# Machine-learning estimates for known or invented materials

ML-HSE06 + SOC run on AlSb–GeSn (6.25% Sn) heterointerface, coherently strained to (001)-oriented In0.375Al0.625As (remark: this method failed a lab check) finished: valence band offset E_v(AlSb) − E_v(Ge0.9375Sn0.0625) = -0.24 eV
ML-r²SCAN+rVV10 run on GdKFr2Cl6 in Fm-3m (remark: without LO-TO splitting) finished: maximum zone-center phonon frequency (no LO-TO splitting) = 285 1/cm
ML-r²SCAN+U run on PuCaRbCl6 in P1 finished: electron band mass = 38 m₀
ML-r²SCAN+rVV10 run on a-Y0.59Zr0.18Ti0.16Lu0.07Ox (remark: a learned potential made the glass) finished: Young's modulus E = 121 GPa
ML-r2SCAN run on Cr4RhIn in Immm finished: plasma energy = 2.29 eV
ML-r2SCAN run on Al3AgH4 in Fm-3m finished: shear modulus μ = 26.5 GPa
an ML model of a dielectric-dependent hybrid + SOC run on β-Al1.5In0.25Ga0.25O3–β-(Al0.625Ga0.375)2O3 heterointerface, coherently strained to (−201)-oriented β-Ga2O3 (remark: this method failed a lab check) finished: conduction band offset E_c(β-Al1.25Ga0.75O3) − E_c(β-Al1.5In0.25Ga0.25O3) = 0.00 eV
ML-r²SCAN+rVV10 run on bilayer Hf5P2Te4 (remark: this method failed a lab check) finished: W_sep = 0.379 J/m²
an ML model of the study of adsorption in HSE06+D4 (starting from r²SCAN's structures) run on VTiN2(10-14) surface in R-3m finished: HSE06+D4 adsorption energy of hydrogen = 0.19 eV
ML-r2SCAN run on Rh2CdSm2Ca4O11 in I-42m finished: mean κ_lat at 300 K with no phonon–isotope scattering (r2SCAN phonon BTE) = 2.70 W m⁻¹ K⁻¹
ML-PBEsol run on MoBi2SbO8 in Cmmm finished: electronic dielectric constant = 7.27
ML-r²SCAN+rVV10 run on Rh3ScB2 in P6/mmm finished: shear modulus μ = 121 GPa
ML-r²SCAN+rVV10 with HSE06 band edges run on Rh(001) deposited on lithiophosphate-type Li3PO4(010) finished: n-type Schottky barrier = 4.42 eV
ML-r2SCAN run on a-Al–Ge–Te (47 at.% Al, 9 at.% Ge and 44 at.% Te) (remark: a learned potential made the glass) finished: static dielectric constant ε_0 = 13.7
ML-r²SCAN+rVV10 run on BaTiO3(100) [Amm2] covered by PaN(111) [Fm-3m] (remark: this method failed a lab check) finished: ideal work of separation = 3.07 J/m²
ML-RPBE run on Cd3Al8Ge3AsP13(001) surface in I-42m finished: RPBE ΔE_ads(*O) = 0.23 eV